{"formula": "CaYCu12Si2P2", "sg": "R-3m", "xc": "ML-r2SCAN meta-GGA", "reflectivity (550 nm) [%]": 51.5}
{"formula": "Rh6Pt2In", "sg": "Immm, no. 71", "xc": "ML-r2SCAN meta-GGA", "reflectivity (550 nm) [%]": 74.8}
{"formula": "Sc2W3Zr", "sg": "R-3m", "xc": "ML-r2SCAN meta-GGA", "reflectivity (550 nm) [%]": 58.0}
{"formula": "Ca12FeSi3B3", "sg": "P-3m1, no. 164", "xc": "ML-r²SCAN+rVV10", "reflectivity (550 nm) [%]": 44.0}
{"formula": "CrCu6", "sg": "Fm-3m, no. 225", "xc": "ML-r2SCAN meta-GGA", "reflectivity (550 nm) [%]": 63.5}
{"formula": "NdRh2Si2", "sg": "I4/mmm, no. 139", "xc": "ML-r2SCAN meta-GGA", "reflectivity (550 nm) [%]": 48.0}
{"formula": "ordered Hf0.5Zr0.5Rh", "sg": "Fm-3m, no. 225", "xc": "ML-r2SCAN meta-GGA", "reflectivity (550 nm) [%]": 36.2}
{"formula": "TiFe2Si2", "sg": "I4/mmm, no. 139", "xc": "ML-r2SCAN meta-GGA", "reflectivity (550 nm) [%]": 51.6}
{"formula": "Zr6Zn4Ni7Sb4", "sg": "I41/acd", "xc": "ML-r2SCAN meta-GGA", "reflectivity (550 nm) [%]": 51.4}
{"formula": "Mg5Ni9P7", "sg": "P-6", "xc": "ML-r²SCAN+rVV10", "reflectivity (550 nm) [%]": 44.5}
{"formula": "Ca3Ge3Si", "sg": "C2/m, no. 12", "xc": "ML-r2SCAN meta-GGA", "reflectivity (550 nm) [%]": 43.7}
{"formula": "Ca5Al6Zn2FeRh6", "sg": "I-4m2, no. 119", "xc": "ML-r2SCAN meta-GGA", "reflectivity (550 nm) [%]": 57.5}
{"formula": "La2Cu4AgGe3", "sg": "P-4m2, no. 115", "xc": "ML-r2SCAN meta-GGA", "reflectivity (550 nm) [%]": 49.0}
{"formula": "Ca12Ni4N3As", "sg": "Im-3m, no. 229", "xc": "ML-r²SCAN+rVV10", "reflectivity (550 nm) [%]": 36.2}
{"formula": "Mg4Ga2Sn3", "sg": "C2/m, no. 12", "xc": "ML-r2SCAN meta-GGA", "reflectivity (550 nm) [%]": 77.2}
{"formula": "Ir2PaO6", "sg": "I4/mmm, no. 139", "xc": "ML-r²SCAN+U", "reflectivity (550 nm) [%]": 18.2}
{"formula": "Zr6Co3RuAu5", "sg": "C2/m, no. 12", "xc": "ML-r2SCAN meta-GGA", "reflectivity (550 nm) [%]": 52.9}
{"formula": "Sc3In8Al3", "sg": "Immm, no. 71", "xc": "ML-r2SCAN meta-GGA", "reflectivity (550 nm) [%]": 66.2}
{"formula": "La2Pt6AlGe", "sg": "C2/m", "xc": "ML-r2SCAN meta-GGA", "reflectivity (550 nm) [%]": 53.1}
{"formula": "V5Co3Ni3Pt3W7", "sg": "R3m, no. 160", "xc": "ML-r2SCAN meta-GGA", "reflectivity (550 nm) [%]": 59.9}
{"formula": "BiMgAg2Al", "sg": "I-4m2, no. 119", "xc": "ML-r2SCAN meta-GGA", "reflectivity (550 nm) [%]": 60.3}
{"formula": "RhPdCr4", "sg": "P4/mmm, no. 123", "xc": "ML-r2SCAN meta-GGA", "reflectivity (550 nm) [%]": 53.8}
{"formula": "MnPdAl2", "sg": "P4/mmm", "xc": "ML-r2SCAN meta-GGA", "reflectivity (550 nm) [%]": 42.0}
{"formula": "Ni4AlGe3", "sg": "Cm, no. 8", "xc": "ML-r2SCAN meta-GGA", "reflectivity (550 nm) [%]": 49.6}